Estimates, from a fitted model

Columns: ML-estimated Young's modulus [GPa]; ML-estimated Knoop hardness [gigapascals]; ML-estimated thermal conductivity [W/(m K)]
titanium tantalum carbide (Ti₀.₉Ta₀.₁C): 470 30 34.8
intermetallic Ta₀.₃₃Au₀.₂₅₁₃Fe₀.₀₈₃₇Al₀.₃₃₅: 220 8 8.6
intermetallic Mn₀.₄₇Mo₀.₅₃: 230 6.2 16.0
LuCo0.2Ni4.8: 200 5.1 34.9
intermetallic Ta₃Pd₄: 190 3.9 19.9
Ti0.88Nb0.12C: 470 31 36.0
TiZr4ON4: 340 18 24.6
cobalt niobium carbide (Co₀.₂Nb₀.₈C) (No. 225): 410 21 20.8
hafnium niobium boride (Hf₀.₆Nb₀.₄B₂): 552 19 92
GeAu: 78 2.0 37.7
intermetallic Al₀.₈Fe₂.₅₂₈Ni₃.₇₉₂Mo₀.₈₈: 220 3.6 17.3
titanium zirconium carbide (Ti₀.₄Zr₀.₆C): 420 26 33.0
As0.98Sb0.02: 73 1.4 8.3
Ge₃RhSc: 130 3.7 15.3
Pr₂Mn₁₇C₁.₅₀₄₅O₀.₂₆₅₅: 160 6.7 2.95
intermetallic Ti₀.₉In₀.₁: 130 4.2 5.7